# Neural-network predictions for known or invented materials (not calculations)

yttrium gallium arsenide Y2GaAs (Cmcm, orthorhombic); ML-r2SCAN+rVV10; G: 51 GPa
Cu2CoSeO6 (C2/c, monoclinic); ML-r2SCAN+U; G: 58 GPa
Ba2CoSbO6 (C2/m, monoclinic); ML-r2SCAN+U; G: 49 GPa
Co5Pt7 (P4/mmm); ML-DFT-r2SCAN; G: 99 GPa